# Neural-network predictions for materials that may not exist

With ML-HSE06, we obtain for MgCa5O6 (magnesium calcium oxide) in P6_3cm a predicted VBM–CBM gap of 5.23 eV.
Calculations on In3Al3Cs4B2Te16 in P4_3 with ML-r2SCAN+rVV10 yield a predicted VBM–CBM gap of 1.42 eV.
With ML-r2SCAN, we obtain for KAlSi3PdO10 in Cm a valence-band hole effective mass of 3.9 m_0.
With ML-r2SCAN on a learned potential's paths, we obtain for v_Fe migration in Pt4CrFe3 intermetallic in I4/mcm (path: the easiest) an E_mig of 1.02 eV.